GaY/Al2O3, with 4.5 O/nm² at the interface by ML-r2SCAN (remark: a learned potential made the glass) => unrelaxed work of separation 2.98 J/m²
CrBa/ZrO2 by ML-r2SCAN (remark: a learned potential made the glass) => unrelaxed work of separation 2.73 J/m²